an ML model of a dielectric-dependent hybrid with spin–orbit coupling predicts that β-Al0.75Ga1.25O3/β-Al1.5Ga0.5O3 on β-In0.5Ga1.5O3(001) (remark: this method failed a lab check) has a hole barrier from the first layer into the second of 0.26 eV.
ML-r2SCAN gives the (001) surface of SnGe3Te13Pd9 (space group P2/m) an adsorption energy of H by r2SCAN of -0.01 eV.
ML-r2SCAN+rVV10 with HSE06 band edges gives Mg(0001) on NaCl(110) (rock salt structure) an electron barrier of 2.11 eV.
ML-r2SCAN+rVV10 predicts that H15C17S6N11 (space group P1) has a hole mass of 6.9 m_e.
ML-r2SCAN predicts that a (110)-oriented surface of Pb3Sc4 (space group I-43d) has a surface energy of 1.14 J/m2.
ML-r2SCAN predicts that Ni3Zn5Zr2 (space group P-4m2) has a plasma frequency of 3.62 eV.
ML-r2SCAN gives MoPb on amorphous HfO2 (remark: a learned potential made the glass) a unrelaxed work of separation of 0.31 J/m².
ML-r2SCAN gives In2Ge2Ir6SeS15 (space group P-1) an electronic permittivity of 10.7.